These calculated values have been blurred a little, so none is exact.

The approximate r2SCAN+rVV10 with HSE06 band edges value of the electron barrier from the lower sheet into the upper for PtSeTe on SnS is -0.31 eV.
For the electron barrier from the lower sheet into the upper for a WTeS/arsenene heterobilayer, the approximate r2SCAN+rVV10 with HSE06 band edges value is about -0.63 eV.
With exchange and correlation described by approximate r2SCAN+rVV10 with HSE06 band edges, the electron barrier from the lower sheet into the upper for a CF/WS2 heterobilayer is about -0.8 eV.
The approximate r2SCAN+rVV10 with HSE06 band edges electron barrier from the lower sheet into the upper for a PbBi2Te4/ZrSeS heterobilayer is about -0.46 eV.
The approximate r2SCAN+rVV10 with HSE06 band edges value of the electron barrier from the lower sheet into the upper for a WSSe/WS2 heterobilayer is about 0.08 eV.
Approximate r2SCAN+rVV10 with HSE06 band edges predicts the electron barrier from the lower sheet into the upper for a LaOBr/AlOCl heterobilayer to be about -1.26 eV.
For a PtSeTe/WSe2 heterobilayer, we find the approximate r2SCAN+rVV10 with HSE06 band edges electron barrier from the lower sheet into the upper to be -0.09 eV.
Checked the approximate r2SCAN+rVV10 with HSE06 band edges electron barrier from the lower sheet into the upper for a LaOBr/MoTeS heterobilayer and got 2.09 eV.
Q: What is the approximate r2SCAN+rVV10 with HSE06 band edges electron barrier from the lower sheet into the upper for a PbI2/MoxW1−xTe2 (x = 0.5) heterobilayer? A: -0.3 eV.
The approximate r2SCAN+rVV10 with HSE06 band edges data give the electron barrier from the lower sheet into the upper for a MoSeTe/MoxW1−xTe2 (x = 0.5) heterobilayer as about 0.57 eV.
For the electron barrier from the lower sheet into the upper for a SnS/In2Se3-oct heterobilayer (remark: unreliable, as it has next to no gap), the approximate r2SCAN+rVV10 with HSE06 band edges value is about 1.79 eV.
The approximate r2SCAN+rVV10 with HSE06 band edges prediction for the electron barrier from the lower sheet into the upper of a WSeS/WS2 heterobilayer is about -0.23 eV.
Approximate r2SCAN+rVV10 with HSE06 band edges predicts the electron barrier from the lower sheet into the upper for a SnS2/CdPSe3 heterobilayer to be -0.69 eV.
The table lists the approximate r2SCAN+rVV10 with HSE06 band edges electron barrier from the lower sheet into the upper for a PbFI/MoSTe heterobilayer as about -0.36 eV.
For reference, the approximate r2SCAN+rVV10 with HSE06 band edges electron barrier from the lower sheet into the upper for a SrFI/HfSe2 heterobilayer is about 3.21 eV.
